crystal & symmetry & functional & remark & predicted band gap [eV] \\
\hline
AlBe4CsAsP3 & Imm2, No. 44 & ML-HSE & - & 1.45 \\
Zn2SiS2 & Cm, No. 8 & ML-GW (G0W0 from r²SCAN) & - & 2.15 \\
In17AgAs6S36 & Pm, No. 6 & ML-HSEsol & - & 1.22 \\
IrNd3O7 & Pm, No. 6 & ML-HSE & 4f levels left out & 1.52 \\
AuCd2Na3Cl18 & C2/m, No. 12 & ML-HSE & - & 2.49 \\
Al3GaN4 & Pmn21, No. 31 & an ML model of an optimally tuned hybrid with spin-orbit coupling & - & 5.74 \\
MgCl2 & Pcca, No. 54 & ML-HSE & - & 6.85 \\
PNS & P21/c, No. 14 & ML-HSE & - & 3.96 \\